crystal, space group, case, method, remark, result
gallium antimonide–InₓGa₁₋ₓSb (x = 0.125) heterointerface on InP(110), -, -, ML-HSE06 + spin-orbit coupling, -, estimated band gap of In₀.₁₂₅Ga₀.₈₇₅Sb 0.435 eV
Zn₂RhGa, Fm3̄m, -, ML-r2SCAN meta-GGA, -, mass per unit volume 9.00 g cm⁻³
ordered CaAl₀.₅In₁.₅Se₄, P4₂/nbc, -, ML-r2SCAN+rVV10 shifted to the HSE06 gap, -, refractive index at a wavelength of 589 nm 2.80
InBiTe₃, P2₁/m, "bismuth monovacancy, in the growth that favours it most", ML-r2SCAN+rVV10 with HSE06 band edges, further charges may be stable, "E_f(q = +2, E_F = E_VBM) 0.88 eV"
Y6Hg23Sb, Fm-3m, -, ML-r2SCAN meta-GGA, -, incompressibility K 65 GPa
TaGaRaO₅, C2/c, -, ML-r2SCAN meta-GGA, -, Fröhlich coupling constant α for electrons 2.59
IrAg₂Al₈Li₂, I4/mmm, "neutral silver monovacancy, Ag-rich", ML-r2SCAN meta-GGA, -, net moment change 0.00 μB
ScAcK₂Se₄, P2₁, -, ML-r2SCAN+rVV10, -, mass per unit volume 4.56 g cm⁻³
P₂S₂Se, R3̄m, -, ML-r2SCAN+rVV10, -, estimated volumetric deformation potential of the energy gap 2.68 eV
AlTcHgF9, P21/c, -, ML-r2SCAN shifted to the HSE06 gap, -, estimated absorption onset relative to the band gap 0.191 eV
C₂₄H₂₈B₂SrN₁₆O₂, P1̄, -, ML-r2SCAN+rVV10, -, elastic stiffness constant C44 7.5 GPa
Zn₂RhTi₃Y₃, P6̄2m, -, ML-r2SCAN meta-GGA, -, absorptive part of the interband relative permittivity at 1.25 eV 29.2
AlSc₃Se₆, Cmc2₁, -, ML-r2SCAN and PBEsol+U, -, maximum piezoelectric coupling k² for the thickness mode 0.16 %
iron carbide (010) (Pnma) deposited on cobalt(101̄1) (P6₃/mmc), -, -, ML-r2SCAN+rVV10, -, minimum atom–atom distance between film and substrate 2.14 angstrom
OsInCa₂O₆, R3̄m, -, ML-r2SCAN+U shifted to the HSE06 gap, -, lowest photon energy with direct absorption coefficient α_dir ≥ 10 μm⁻¹ 2.97 eV